{"formula": "fcc Zn", "case": "dilute Au dopant", "xc": "ML-r²SCAN", "ΔH_sol (elemental solute reference) [eV]": -0.14}
{"formula": "full-Heusler Fe2TiSi", "xc": "ML-r²SCAN", "remark": "without LO-TO splitting", "ω_max(Γ) [cm⁻¹]": 361}
{"formula": "CuAsO4", "sg": "Cc, no. 9", "xc": "ML-r²SCAN+rVV10", "m_h* [m_0]": 3.8}
{"formula": "La(111)/andalusite-structured Al2SiO5(001) stack", "xc": "ML-r²SCAN+rVV10 with HSE06 band edges", "Schottky barrier height for electrons [eV]": 2.35}
{"formula": "Zr2FeCuSe7", "sg": "Pm-3m, no. 221", "xc": "ML-r²SCAN", "formation energy per atom [eV per atom]": -0.84}
{"formula": "amorphous Ga32Si11S57", "xc": "ML-r²SCAN+D3", "remark": "a learned potential made the glass", "predicted electronic gap not counting tail states [eV]": 2.42}
{"formula": "amorphous Zn-Sn-In-Hf-O (cation ratio Zn:Sn:In:Hf = 39:28:22:11)", "xc": "ML-r²SCAN+rVV10", "remark": "a learned potential made the glass", "density ρ [g cm⁻³]": 6.78}
{"formula": "Fm-3m PrH2(111) on top of R-3m B6P(10-11)", "xc": "ML-r²SCAN+rVV10 with HSE06 band edges", "remark": "this method failed a lab check; 4f levels left out", "Schottky barrier height for electrons [eV]": 1.29}